# Machine-learning estimates for known or invented materials

When triclinic C13H17N3O4 (P-1, No. 2) is calculated with ML-HSE, the estimated band gap is 3.56 eV.
When Sc2ZnCdGa2Se4S4 (Pnma) is calculated with ML-HSE, the estimated band gap is 2.50 eV.
We ran ML-G0W0@HSE06 with spin-orbit coupling on orthorhombic Ba2Sb2O7 (Imma, No. 74) and found that its estimated band gap is 3.72 eV.
We ran ML-HSE on hexagonal Li2AcNb4O8 (P-62m, No. 189) and found that its estimated band gap is 0.92 eV.
When monoclinic Bi2TiO5 (P2_1/m, No. 11) is calculated with ML-HSE, the estimated band gap is 3.71 eV.
When monoclinic LiFeBeSnTe4 (Pc, No. 7) is calculated with ML-HSE, the estimated band gap is 1.14 eV.
When Na3MoF7 (R3m) is calculated with ML-HSE, the estimated band gap is 2.92 eV.
We ran ML-HSE on orthorhombic ordered Bi2Se0.5S2.5 (Pmmn, No. 59) and found that its estimated band gap is 1.22 eV.
When triclinic ScMoO4Cl (P-1, No. 2) is calculated with ML-HSE, the estimated band gap is 4.11 eV.
When RbMgHg2F7 (P21) is calculated with ML-HSE, the estimated band gap is 3.69 eV.
When Si3B3O9N (R32) is calculated with ML-HSE, the estimated band gap is 7.21 eV.
When LiCuZnSiS4 (I-4) is calculated with ML-HSE, the estimated band gap is 3.40 eV.
We ran ML-HSE on Sr6AsN2I3 (C2/m) and found that its estimated band gap is 2.51 eV.
When monoclinic C12H7N3OS (Cc, No. 9) is calculated with ML-GW (G0W0@r²SCAN), the estimated band gap is 3.94 eV.
When Ca2Fe4P3O18 (R-3m) is calculated with ML-HSE, the estimated band gap is 0.00 eV.
When monoclinic PtTeSe4 (C2/m, No. 12) is calculated with ML-HSE, the estimated band gap is 0.15 eV.
When tetragonal tin(II) oxysulfate (Sn2O(SO4)) (P-42_1c, No. 114) is calculated with ML-HSE, the estimated band gap is 4.79 eV.
When orthorhombic AgB3Sb2SeS3O12 (Pmmn, No. 59) is calculated with ML-G0W0 with spin-orbit coupling, the estimated band gap is 4.30 eV.
We ran ML-HSE on orthorhombic NdWN3 (Pca2_1, No. 29) (remark: 4f levels left out) and found that its estimated band gap is 1.81 eV.
When triclinic As2TeS2 (P-1, No. 2) is calculated with ML-HSE, the estimated band gap is 1.42 eV.
When triclinic C10H11Ta3Mo2 (P-1, No. 2) is calculated with ML-HSE, the estimated band gap is 1.27 eV.
When MgCrSF5 (P-1) is calculated with ML-HSE, the estimated band gap is 1.91 eV.
When orthorhombic Mg2ZnBi2 (Ibam, No. 72) is calculated with ML-HSE, the estimated band gap is 0.00 eV.
We ran an ML model of an optimally tuned hybrid on hexagonal KGdS2 (P6_3/mmc, No. 194) and found that its estimated band gap is 4.07 eV.